A machine-learned model estimated all of the following values to approximate the stated functional; they are not calculations or measurements. Some random noise has been added.

Evaluating the work of separation after relaxation for W(110) on Ga2O3(100) (β-gallia structure) with 4.3 Cl atoms per square nanometre between them (remark: this method failed a lab check: a work of adhesion's change between two substrates) with surrogate r2SCAN+rVV10 gives 0.39 J m⁻².
Based on surrogate r2SCAN, the segregation energy (energy change on moving the dopant from inside the semiconductor to its most stable interface site) for an interface between a-Al2Ti2O7 and Si(001) containing the S-on-Si substitution (remark: an idealized interface; a learned potential made the glass) is estimated at -1.2 eV.
At the surrogate HSE06 level, the complex binding energy for neutral pair from neutral constituents (positive = bound) for the Ti_i–Sb_C complex in 4H-silicon carbide is 0.6 eV.
Method: surrogate HSE06; property: pair binding energy for neutral defects (> 0 is attractive); structure: a nearest-neighbor Ag_i–Si_Ge pair in Ge; value: 0.0 eV.
The surrogate HSE06 number for the pairing energy (positive if bound) for neutral defects of a Co substitutional neighboring a Sr substitutional in Si-I is 1.6 eV.
The sequential binding energy (energy with which the preformed neutral cluster holds one further neutral interstitial) for Zn at an interstitial site added to a vacancy with two In on neighbouring lattice sites in Si, according to surrogate HSE06, is 3.37 eV.
The table lists the surrogate HSE06 sequential binding energy (energy with which the preformed neutral cluster holds one further neutral interstitial) for the defect in germanium made by adding the N_i defect to the vacancy-dopant cluster Se4V as 1.1 eV.
